Output of a DFT surrogate for possibly hypothetical materials (not first-principles results).

Compound	Symmetry	Method	Predicted band gap [eV]
monoclinic Ag₈Cd₄TiSi₃Te₈Se₈	No. 5	ML-DD-r2SCANH with spin-orbit coupling	1.34